ML-r²SCAN+rVV10 shifted to the HSE06 gap predicts that Rb2ScAcS4 (P2/m, no. 10) has a long-wavelength birefringence of 0.115.
ML-r²SCAN+rVV10 shifted to the HSE06 gap predicts that Na2Lu2NpSe6 (C2/m, no. 12) has a long-wavelength birefringence of 0.191.
ML-r²SCAN shifted to the HSE06 gap predicts that Pr2Si2O7 (P1) has a long-wavelength birefringence of 0.028.
ML-r²SCAN+rVV10 shifted to the HSE06 gap predicts that C3H8NNaO6S (P21/c) has a long-wavelength birefringence of 0.055.
ML-r²SCAN shifted to the HSE06 gap predicts that BaRhF5 (C2/c) has a long-wavelength birefringence of 0.114.
ML-r²SCAN shifted to the HSE06 gap gives RbZnF3 (P63/mmc) a long-wavelength birefringence of 0.0021.
ML-r²SCAN+rVV10 shifted to the HSE06 gap gives Cs2Li2ZnAs2 (R-3m, no. 166) a long-wavelength birefringence of 0.35.
ML-r²SCAN shifted to the HSE06 gap predicts that Y2Zr2O5Po2 (I4/mmm, no. 139) has a long-wavelength birefringence of 0.186.
ML-r²SCAN+rVV10 shifted to the HSE06 gap gives LaAgSb2O5 (P4/mbm, no. 127) a long-wavelength birefringence of 0.060.
ML-r²SCAN+rVV10 shifted to the HSE06 gap predicts that C2F6N10 (P-1, no. 2) has a long-wavelength birefringence of 0.35.
ML-r²SCAN shifted to the HSE06 gap + SOC gives FrMgBr3 (P63/mmc, no. 194) a long-wavelength birefringence of 0.0069.
ML-r²SCAN+rVV10 shifted to the HSE06 gap predicts that TiSnSe3 (Pnma, no. 62) has a long-wavelength birefringence of 0.49.
ML-r²SCAN+U shifted to the HSE06 gap gives BaSrYWO6 (P2, no. 3) a long-wavelength birefringence of 0.084.
ML-r²SCAN+rVV10 shifted to the HSE06 gap gives KAgYBr5 (C2/c, no. 15) a long-wavelength birefringence of 0.034.
ML-r²SCAN+rVV10 shifted to the HSE06 gap gives N5H5BO4 (P21/c) a long-wavelength birefringence of 0.31.
ML-r²SCAN+U shifted to the HSE06 gap gives BiCo2ScO6 (R3, no. 146) a long-wavelength birefringence of 0.063.
ML-r²SCAN shifted to the HSE06 gap predicts that GdY3In4O11 (P212121) has a long-wavelength birefringence of 0.047.
ML-r²SCAN+rVV10 shifted to the HSE06 gap predicts that K3Na2CeBr6 (C2/m, no. 12) has a long-wavelength birefringence of 0.0105.
ML-r²SCAN+rVV10 shifted to the HSE06 gap gives Rb6Pd3I2BrCl9 (Amm2) a long-wavelength birefringence of 0.257.
ML-r²SCAN shifted to the HSE06 gap gives Rb2Cr2O7 (P-1) a long-wavelength birefringence of 0.080.
ML-r²SCAN+rVV10 shifted to the HSE06 gap gives Mn14H15Cl2HgN3 (P-1, no. 2) a long-wavelength birefringence of 0.164.
ML-r²SCAN+U shifted to the HSE06 gap gives NiH2P2O6·6H2O (P21/c, no. 14) a long-wavelength birefringence of 0.030.
ML-r²SCAN shifted to the HSE06 gap gives Ca2Ta2O7 (Imma, no. 74) a long-wavelength birefringence of 0.0257.
ML-r²SCAN+rVV10 shifted to the HSE06 gap gives Sr5Te7 (P-1) a long-wavelength birefringence of 0.88.
ML-r²SCAN shifted to the HSE06 gap predicts that Rb2BaTa6Te2O21 (P-1) has a long-wavelength birefringence of 0.073.
ML-r²SCAN shifted to the HSE06 gap predicts that NaAuF4 (Pnna, no. 52) has a long-wavelength birefringence of 0.136.
ML-r²SCAN+U shifted to the HSE06 gap gives YV2SbI4F8 (R-3, no. 148) a long-wavelength birefringence of 0.113.
ML-r²SCAN+rVV10 shifted to the HSE06 gap gives Gd7Sc3As8Se20S14 (P-1) a long-wavelength birefringence of 0.181.
ML-r²SCAN shifted to the HSE06 gap gives Fr3KOs2O8 (P21/c, no. 14) a long-wavelength birefringence of 0.055.
ML-r²SCAN shifted to the HSE06 gap gives Sr2(SO4)(TeO3)2 (C2/c, no. 15) a long-wavelength birefringence of 0.106.
ML-r²SCAN+U shifted to the HSE06 gap gives LiMoPO4 (Cmcm, no. 63) a long-wavelength birefringence of 0.084.
ML-r²SCAN+rVV10 shifted to the HSE06 gap predicts that FrTl3Cl4 (Cmmm, no. 65) has a long-wavelength birefringence of 0.0036.